Values estimated by a neural network for real and hypothetical materials (not first-principles results).

Within ML-r2SCAN+rVV10 with HSE06 band edges, P63/mmc Hf(10-10) on P21/c NdCuS2(001), fit 2 (remark: this method failed a lab check; 4f levels left out) is found to have an electron barrier of 0.58 eV. trigonal CaMg2Bi2(10-11) with an orthorhombic Y4C5(100) overlayer was studied in ML-r2SCAN+rVV10 with HSE06 band edges (remark: this method failed a lab check), where its electron barrier equals 0.53 eV. cubic PoO2(111) with a hexagonal Mg(10-11) overlayer was studied in ML-r2SCAN+rVV10 with HSE06 band edges (remark: this method failed a lab check), where its electron barrier equals -0.45 eV. Cmmm Ta5B6(010) on I41/amd TbVO4(100) was studied in ML-r2SCAN+rVV10 with HSE06 band edges (remark: this method failed a lab check; 4f levels left out), where its electron barrier equals 0.49 eV. Within ML-r2SCAN+rVV10 with HSE06 band edges, R-3m PtCoO2(11-20) on Amm2 BaTiO3(100) (remark: this method failed a lab check) is found to have an electron barrier of 0.83 eV. Fm-3m VH2(110) on R-3m Ba3As2O8(01-12) was studied in ML-r2SCAN+rVV10 with HSE06 band edges (remark: this method failed a lab check), where its electron barrier equals 1.63 eV. P-3m1 NiTe2(0001) on R-3 Ba2BiSbO6(0001) was studied in ML-r2SCAN+rVV10 with HSE06 band edges (remark: this method failed a lab check), where its electron barrier equals 2.30 eV. cubic SrO(100) with a tetragonal V8N(110) overlayer, lattice match 2 was studied in ML-r2SCAN+rVV10 with HSE06 band edges (remark: this method failed a lab check), where its electron barrier equals 0.46 eV. Within ML-r2SCAN+rVV10 with HSE06 band edges, tetragonal Ag2BaGeS4(110) with an anti-ThCr2Si2-type Gd2BiO2(001) overlayer (remark: this method failed a lab check; 4f levels left out) is found to have an electron barrier of 0.27 eV. Within ML-r2SCAN+rVV10 with HSE06 band edges, trigonal Ag2BaS2(0001) with a hexagonal NbSe2(0001) overlayer, lattice match 2 (remark: this method failed a lab check) is found to have an electron barrier of 1.63 eV. rock-salt MgO(100) with a cubic YPd3(100) overlayer was studied in ML-r2SCAN+rVV10 with HSE06 band edges (remark: this method failed a lab check), where its electron barrier equals 3.40 eV. Within ML-r2SCAN+rVV10 with HSE06 band edges, tetragonal SrS2(112) with a tetragonal Ta4N5(100) overlayer (remark: this method failed a lab check) is found to have an electron barrier of 1.15 eV. Within ML-r2SCAN+rVV10 with HSE06 band edges, cubic BaSnO3(100) with a tetragonal TiAlN2(001) [rock salt (100)] overlayer (remark: this method failed a lab check) is found to have an electron barrier of -0.85 eV. Within ML-r2SCAN+rVV10 with HSE06 band edges, β-TeO3(11-20) with a tetragonal W5Si3(110) overlayer (remark: this method failed a lab check) is found to have an electron barrier of -0.34 eV. Within ML-r2SCAN+rVV10 with HSE06 band edges, tetragonal CuAlS2(101) with a fcc Ag(110) overlayer (remark: this method failed a lab check) is found to have an electron barrier of 1.77 eV. Within ML-r2SCAN+rVV10 with HSE06 band edges, cubic C(110) with a C15 PrMg2(111) overlayer, lattice match 3 (remark: this method failed a lab check; 4f levels left out) is found to have an electron barrier of 4.21 eV. rhombohedral BaTiF6(11-20) with an orthorhombic Co2Si(100) overlayer was studied in ML-r2SCAN+rVV10 with HSE06 band edges (remark: this method failed a lab check), where its electron barrier equals 0.51 eV. Im-3m Ta(110) on Fm-3m PbS(111) was studied in ML-r2SCAN+rVV10 with HSE06 band edges (remark: this method failed a lab check), where its electron barrier equals -0.29 eV. P63/mmc V2AlC(0001) on C2/c ZrMo2O8(001) was studied in ML-r2SCAN+rVV10 with HSE06 band edges (remark: this method failed a lab check), where its electron barrier equals 0.43 eV. cubic ZnS(100) with a tetragonal ZrH2(101) overlayer was studied in ML-r2SCAN+rVV10 with HSE06 band edges (remark: this method failed a lab check), where its electron barrier equals 1.48 eV. tetragonal Zr3GeO8(001) with a fcc Au(111) overlayer was studied in ML-r2SCAN+rVV10 with HSE06 band edges (remark: this method failed a lab check), where its electron barrier equals 1.77 eV. Within ML-r2SCAN+rVV10 with HSE06 band edges, orthorhombic Bi2O2S(021) with an orthorhombic SrRuO3(100) overlayer (remark: this method failed a lab check) is found to have an electron barrier of -0.22 eV. Within ML-r2SCAN+rVV10 with HSE06 band edges, monoclinic LaNbO4(110) with a tetragonal WSi2(001) overlayer (remark: this method failed a lab check) is found to have an electron barrier of 1.93 eV. Fm-3m Co2MnGe(110) on Fm-3m SrO(100) was studied in ML-r2SCAN+rVV10 with HSE06 band edges (remark: this method failed a lab check), where its electron barrier equals 2.27 eV. Within ML-r2SCAN+rVV10 with HSE06 band edges, P6/mmm NbAu2(10-10) on R-3m KErS2(0001), fit 4 (remark: this method failed a lab check; 4f levels left out) is found to have an electron barrier of 2.75 eV. Within ML-r2SCAN+rVV10 with HSE06 band edges, cubic K2O(110) with a monoclinic MoO2(10-1) overlayer (remark: this method failed a lab check) is found to have an electron barrier of 2.01 eV. P63/mmc Nd(0001) on F-43m BeS(100) was studied in ML-r2SCAN+rVV10 with HSE06 band edges (remark: this method failed a lab check; 4f levels left out), where its electron barrier equals 1.13 eV. Within ML-r2SCAN+rVV10 with HSE06 band edges, cubic GaAs(110) with a hexagonal TaB2(10-12) overlayer (remark: this method failed a lab check) is found to have an electron barrier of 0.71 eV. Within ML-r2SCAN+rVV10 with HSE06 band edges, antifluorite Li2O(111) with a fcc Cu(111) overlayer (remark: this method failed a lab check) is found to have an electron barrier of 4.90 eV. Within ML-r2SCAN+rVV10 with HSE06 band edges, tetragonal Ba3SiO5(001) with a fcc Au(111) overlayer (remark: this method failed a lab check) is found to have an electron barrier of 3.99 eV. Within ML-r2SCAN+rVV10 with HSE06 band edges, rhombohedral CuGaO2(01-12) with a fcc Au(111) overlayer (remark: this method failed a lab check) is found to have an electron barrier of 1.16 eV. Within ML-r2SCAN+rVV10 with HSE06 band edges, Fd-3m HfW2(100) on P213 RuGe(100) (remark: this method failed a lab check) is found to have an electron barrier of 0.34 eV.